These calculated values have been blurred a little, so none is exact.

[approximate r²SCAN] The transition level above valence band (0/-1) for Be_Al–S_N in AlN (remark: at or just beyond a band edge in HSE06) is 4.93 eV.
Next is migration of the Au interstitial in zircon-type HfSiO4 (singly negative), where approximate r²SCAN puts the upper bound on the migration barrier (in all three dimensions) at 1.22 eV.
At the approximate HSE level, the transition level above valence band (+2/+1) for La on Hf's site next to Ti on Hf's site in HfZrO4 (Pc, an ordered alloy) (remark: the host may rearrange around La_Hf–Ti_Hf(+1); the host may rearrange around La_Hf–Ti_Hf(+2)) is about 0.6 eV.
Estimated conduction offset (film less substrate) for CdSnAs2(110) (I-42d) on top of WSe2(0001) (P6_3/mmc) (approximate r2SCAN+rVV10 with HSE06 band edges): -1.51 eV.
With approximate r²SCAN, the free energy of segregation to grain boundaries for Al in Cu at 850 K is -0.15 eV.
For MoS2 on ZrS3 (remark: this method failed a lab check: barrier for holes), the hole barrier from the lower sheet into the upper expected from approximate r2SCAN+rVV10 with HSE06 band edges is 0.06 eV.
Evaluating the valence band offset (GaP less Si) for the interface of GaP on Si(001) with approximate r²SCAN gives about -0.84 eV.
